Machine-learning estimates, not calculations

P6/mmm YbSi2(11-20) on P63/mmc Dy(10-11) by surrogate r2SCAN+rVV10 -> work per unit area to separate the interface into two free surfaces 2.24 J m⁻²
cubic Ir(110)/B20 PdGa(110) junction by surrogate r2SCAN+rVV10 -> work per unit area to separate the interface into two free surfaces 4.64 J m⁻²
orthorhombic Nb₃B₄(101)/hexagonal NbN(10-10) junction by surrogate r2SCAN+rVV10 -> work per unit area to separate the interface into two free surfaces 2.51 J m⁻²
bcc Li(100)/orthorhombic HfSi₂(010) junction by surrogate r2SCAN+rVV10 -> work per unit area to separate the interface into two free surfaces 2.44 J m⁻²
R-3m NaYS2(0001) on Pnma SrIn2O4(100) by surrogate r2SCAN+rVV10 -> work per unit area to separate the interface into two free surfaces 1.28 J m⁻²
P63/mmc Ti(0001) on P-1 Ca2V2O7(001) by surrogate r2SCAN+rVV10 (remark: this method failed a lab check: work of separation) -> work per unit area to separate the interface into two free surfaces 3.2 J m⁻²
β′-TaRu(110)/cubic CsPbBr₃(100) junction by surrogate r2SCAN+rVV10 (remark: this method failed a lab check: work of separation) -> work per unit area to separate the interface into two free surfaces 1.53 J m⁻²
P21/m ZrTe3(001) on P63/mcm Sc5Ge3(10-10) by surrogate r2SCAN+rVV10 -> work per unit area to separate the interface into two free surfaces 2.02 J m⁻²
cubic YB₁₂(110)/tetragonal ZnGeP₂(110) junction by surrogate r2SCAN+rVV10 (remark: this method failed a lab check: work of separation) -> work per unit area to separate the interface into two free surfaces 2.43 J m⁻²
monoclinic ZrTe₃(10-1)/orthorhombic BaSiN₂(010) junction by surrogate r2SCAN+rVV10 (remark: this method failed a lab check: work of separation) -> work per unit area to separate the interface into two free surfaces 0.61 J m⁻²
trigonal CaCd₂As₂(0001)/rhombohedral KErS₂(10-14) junction by surrogate r2SCAN+rVV10 -> work per unit area to separate the interface into two free surfaces 0.69 J m⁻²
δ-NbN(100)/antiperovskite Na₃OCl(100) junction by surrogate r2SCAN+rVV10 (remark: this method failed a lab check: work of separation) -> work per unit area to separate the interface into two free surfaces 1.84 J m⁻²
Pd(111) on TaN-ended TaN(0001) (ε-TaN structure) by surrogate r2SCAN+rVV10 (remark: this method has passed no lab check, and failed one on pairs that react) -> reversible work per unit area to separate the interface into two free surfaces 2.49 J m⁻²
β′-NbRu(101)/bcc Li(100) junction by surrogate r2SCAN+rVV10 -> work per unit area to separate the interface into two free surfaces 2.1 J m⁻²
orthorhombic TcP₃(100)/tetragonal BaAu₂O₄(100) junction by surrogate r2SCAN+rVV10 -> work per unit area to separate the interface into two free surfaces 3.17 J m⁻²
rhombohedral KYS₂(10-14)/cubic Cu₃TaSe₄(110) junction by surrogate r2SCAN+rVV10 -> work per unit area to separate the interface into two free surfaces 0.68 J m⁻²
cubic YIr₂(100)/CaCu5-type YCo₅(10-10) junction by surrogate r2SCAN+rVV10 -> work per unit area to separate the interface into two free surfaces 4.02 J m⁻²
matlockite-type PbBrF(001)/orthorhombic BiInO₃(110) junction by surrogate r2SCAN+rVV10 -> work per unit area to separate the interface into two free surfaces 0.3 J m⁻²
α-V₂C(110)/cubic ScAl₃(111) junction by surrogate r2SCAN+rVV10 -> work per unit area to separate the interface into two free surfaces 3.42 J m⁻²
LiGaO₂(100)/K(110) interface by surrogate r2SCAN+rVV10 (remark: this method failed a lab check: a work of adhesion's change between two substrates) -> reversible work per unit area to separate the interface into two free surfaces 1.14 J m⁻²
I4/mcm Mo5Ge3(110) on P6/mmm BaAg5(0001) by surrogate r2SCAN+rVV10 -> work per unit area to separate the interface into two free surfaces 2.18 J m⁻²
P4/mmm TiAl(101) on P21 HfZrO4(10-2) [ferroelectric hafnia (210)] by surrogate r2SCAN+rVV10 (remark: this method failed a lab check: work of separation) -> work per unit area to separate the interface into two free surfaces 2 J m⁻²
monoclinic Pt₃Si(10-1)/CrB-type TaB(010) junction by surrogate r2SCAN+rVV10 -> work per unit area to separate the interface into two free surfaces 5.14 J m⁻²
hexagonal Ru(10-11)/kagome CoSn(20-21) junction by surrogate r2SCAN+rVV10 -> work per unit area to separate the interface into two free surfaces 4.13 J m⁻²